# Estimates from a network trained on simulations for real and hypothetical materials

## trigonal MgTiTeO6(0001) slab (P312, #149)
ML-DFT-r2SCAN results
surface energy: 0.83 J/m2

## Si0.65625Ge0.21875Sn0.125/Ge0.40625Si0.59375, coherently strained to (001)-oriented Si0.21875Ge0.78125
ML-HSE06 with spin–orbit coupling results
remark: this method failed a lab check
hole barrier from the first layer into the second: 0.06 eV

## YZr2C3 (P-3m1), (01-13) surface
ML-RPBE results
adsorption energy of H by RPBE: -1.19 eV

## rhombohedral MgTcF6 (R-3, #148)
ML-DFT-r2SCAN results
hole mass: 14.3 m_e

## Si0.125Ge0.84375Sn0.03125/Al0.875Ga0.125As0.875P0.0625Sb0.0625, coherently strained to (110)-oriented GaAs
ML-HSE06 with spin–orbit coupling results
remark: this method failed a lab check
electron barrier from the first layer into the second: 0.05 eV

## Cu3Fe on top of amorphous Al2O3
ML-DFT-r2SCAN results
remark: a learned potential made the glass
unrelaxed work of separation: 1.12 J/m²

## ZnIn2O4 (Fd-3m), Sn on In's site
ML-DD-RSH-CAM results
remark: further charges may be stable
transition level above valence band (+1/0): 4.16 eV

## I-42m Zr3GeO8(001) on P63mc BeS(0001)A
ML-r2SCAN+rVV10 with HSE06 band edges results
valence offset (film less substrate): -2.45 eV

## SbScTe3 (R3m)
ML-r2SCAN, over all directions results
electron effective mass: 0.88 m_e

## Yb2Fe5B4 (Fmmm)
ML-DFT-r2SCAN results
shear modulus: 88 GPa

## BiIn2AlSe6 (C2/c)
ML-r2SCAN+rVV10 results
remark: without LO-TO splitting
highest zone-center phonon: 384 cm-1

## rhombohedral ordered Cs0.5K0.5H (R-3m, #166)
ML-DFT-r2SCAN results
electron effective mass: 0.51 m_e

## tetragonal Ti2MnOsRhCu (P4mm, #99)
ML-DFT-r2SCAN results
formation energy: -0.49 eV/atom

## Co47B27P14Ti12 glass
ML-DFT-r2SCAN results
remark: a learned potential made the glass; the modulus is about 15% above a fully relaxed glass's
Young's modulus: 204 GPa

## trigonal MnTiFe4Ge2 (P-3, #147)
ML-DFT-r2SCAN results
formation energy: -0.13 eV/atom

## single-layer ZrS3 on a Td-MoTe2 electrode
ML-r2SCAN+rVV10 results
unrelaxed work of separation: 0.29 J/m²